Calculated results with some random noise added

Crystal & Space group & System & Theory & Remark & Trap depth E$_c$ − E$_t$ (1+/0) [eV] \\
\hline
HfZrO4 & Pc & Al on Zr's site next to Ti on Hf's site, an ordered alloy & approximate HSE06 & the host may rearrange around Al_Zr–Ti_Hf(+1) & 4.91 \\